Estimates, from a fitted model

For each compound: ML-estimated zero-frequency dielectric constant; ML-estimated volume per atom [Å^3]; ML-estimated band gap [eV]; ML-estimated Debye characteristic temperature [kelvin]
PbTe0.88Hf0.12O3 | 32.6 16.8 3.33 220
Tb2FeTe2Se2O14 | 10.8 14.0 2.63 330
B3 Er1 Mg4 O10 | 9.0 10.1 6.53 630
Cu5 Nb2 O15 Ta2 | 23.9 12.2 2.39 370
Ba1 Gd8 O10 Se6 Y2 | 17.1 18.8 3.14 310
In1 Nb1 S4 | 19.1 22 1.64 260
Br2 Cr4 Cs6 Eu1 I18 | 7.4 41 1.23 110
SmVS4 (I41/amd) | 12.5 23 1.57 270
Ba1 Mo3 O12 Ru1 | 10.7 15.0 1.54 300
Mn0.5Sr0.94Te1.5O6 | 12.3 13.2 2.62 370
In1 Nd1 S3 | 21.0 22 1.64 280
B2 Cu1 Ni2 O6 | 7.2 9.4 2.83 520
Ca2 Fe1 Mo1 Se6 | 16.5 24 0.80 210
LaEuO3 (Pnma) | 23.8 15.5 3.54 360
N1 O6 Tb1 Te1 | 11.1 13.1 3.52 350
WSe1.9S0.1 | 12.5 20 1.63 230
Ti0.25Zr0.25Hf0.25Sn0.0625Pb0.1875O2 | 33.5 11.7 3.11 410
Hf0.1925Zr0.25Ti0.25Sn0.25Ge0.0575O2 | 28.5 11.3 3.59 520
Sr2Yb0.03Nd0.97NbCe0.018O6.036 | 31.6 14.6 3.87 420
Ca2 Cl3 I4 Rb3 | 6.4 38 5.62 150
Sr0.42Ca0.58MnO3 | 37.1 10.8 1.46 580
Rb3LuSi2O7 | 8.1 16.3 5.70 360
Eu1 Hg2 P2 | 20.6 23 0.71 190
K2WO0.44F5.56 | 7.0 16.1 1.99 250
Cd1 Cs2 O4 Si1 | 9.5 18.6 4.25 240
CaCr2Mo4O16 | 8.0 14.7 2.28 390
K2 O3 Pd1 | 8.4 16.0 1.29 320
Ag4 Bi2 Se5 (Pnna) | 38.3 24 0.55 150
Ca2 Eu1 O6 Sb1 | 17.0 13.2 3.03 470
Ca4 Fe3 O10 Tb1 | 19.5 12.5 2.17 480
O6 Pb1 Sn1 Te1 | 20.2 14.4 3.44 330
As1 Ca1 O2 Ta1 (I4/mcm) | 40.2 15.6 1.00 330